Properties predicted by machine learning for real and hypothetical materials

Calculations on β-Al0.25Ga1.75O3/β-Ga2O3 on β-Al1.5In0.5O3(010) with an ML model of a dielectric-dependent hybrid+SOC (remark: this method failed a lab check) yield a band offset VBM(β-Al0.25Ga1.75O3) − VBM(β-Ga2O3) of 0.0 eV. Calculations on monoclinic PdCuSb4 (space group P2_1/c) with ML-DFT-HSE06 yield an estimated VBM–CBM gap of 0.0 eV. With ML-r²SCAN+rVV10, we obtain for Pm-3n Nb3Sn(110) on F-43m GaSb(100) (remark: this method failed a lab check) a work per unit area to separate the interface into two free surfaces of 3.5 J/m2. Calculations on a crystalline Au3RuN4/a-ZrO2 stack, with 4.5 O/nm² at the interface with ML-DFT-r2SCAN (remark: a learned potential made the glass; this method failed a lab check) yield a WF_eff of 5.0 eV.